Surrogate-model predictions

β-Si₃N₄ [P6₃/m], interstitial C (Cᵢ) diffusion, q=-2 by ML-predicted r²SCAN => migration barrier 1.1 eV
3C-SiC, (Zn_C–Ag_Si) defect complex by ML-HSE06 (remark: shallow levels aren't counted) => transition level below conduction band (0/-1) 1.25 eV
monoclinic ZrO2 [P21/c], Hf on Zr's site next to interstitial Ni by ML-HSE06 => binding energy (positive if they attract) (Hf_Zr(0) + Ni_i(0) → Hf_Zr–Ni_i(0)) 0.06 eV
cubic Sc2O3 [Ia-3], Na on Sc's site next to Se on O's site by estimated HSE06 (remark: shallow levels aren't counted) => transition level below conduction band (+2/0) 4.12 eV
alpha-quartz GeO2 [P3121], Nb on Ge's site next to P on Ge's site by ML-HSE06 (remark: shallow levels aren't counted) => transition level above valence band (0/-1) 5.45 eV
c-In₂O₃, (S_O–S_O) defect complex by estimated HSE06 (remark: shallow levels aren't counted) => transition level above valence band (+6/+4) 0.43 eV
hexagonal La2O3 [P-3m1], Ca on La's site next to a vacancy of O by surrogate HSE06 => binding energy (positive if they attract) (Fermi level at the conduction band's bottom) -0.26 eV
rhombohedral AlLaO₃ [R3̄c], (Liᵢ–Hf_Al) defect complex by surrogate HSE06 (remark: shallow levels aren't counted) => transition level above valence band (+2/0) 5.33 eV
molybdenite (MoS₂) [P6₃/mmc], (Re_Mo–Ga_Mo) defect complex by surrogate HSE06 => binding energy (positive if they attract) (Ga_Mo(-1) + Re_Mo(+1) → Ga_Mo–Re_Mo(0)) 0.44 eV
monoclinic HfO₂ [P2₁/c], (Se_O–Br_O) defect complex by estimated HSE06 (remark: shallow levels aren't counted) => transition level above valence band (+3/+1) 1.8 eV
hexagonal BN [P6₃/mmc], interstitial Cr (Crᵢ) diffusion, q=0 by ML-predicted r²SCAN => migration barrier 0.34 eV
β-Ga2O3 [C2/m], vacancy of Ga next to interstitial Li by estimated HSE06 => binding energy (positive if they attract) (v_Ga(-3) + Li_i(+1) → v_Ga–Li_i(-2)) 2.84 eV